Estimates from a network trained on simulations.

When Ir4ZnSi3 (R3) is calculated with ML-DFT-r2SCAN, the Js is 0.067 T. When Ra2CuSeO6 (I4/m) (for T = 300 K) is calculated with ML-DFT-r2SCAN, the median phonon scattering time for heat-carrying modes is 6.9 ps. When Sr3Sc8 (Immm) is calculated with ML-DFT-r2SCAN, the reflectance at a wavelength of 650 nm is 56.5 %. When La3AlGa2Ge2P2 (Cm) is calculated with ML-DFT-r2SCAN, the C33 is 119 GPa. When RbAgPuRh3 (Cmcm) is calculated with ML-r²SCAN+rVV10, the mean atomic volume is 21.6 A^3/atom. When Sn (Pm-3n) is calculated with ML-DFT-r2SCAN, the widest phononic band gap is 1 1/cm. When Li3LuAs2 (P-3m1) (for T = 300 K) is calculated with ML-DFT-r2SCAN, the κL at 100 nm grain size is 2.63 W m⁻¹ K⁻¹. We ran ML-DFT-r2SCAN on As3Te (Pmm2) and found that its first (lowest) plasmon energy is 12.5 eV. When ZnAl2Se3S (P1) is calculated with ML-r²SCAN+rVV10, the widest phononic band gap is 61 1/cm. We ran ML-DFT-r2SCAN on Mn7AuSi2 (I4/mmm) and found that its energy width ΔE of the hyperbolic window is 0.000 eV. When RhAuAl2 (P4/mmm) is calculated with ML-DFT-r2SCAN, the minimum Drude plasma frequency over polarization directions is 6.22 eV. We ran ML-DFT-r2SCAN on La8Au2Al (C2/m) and found that its cohesive energy with SOC is 4.17 eV atom⁻¹.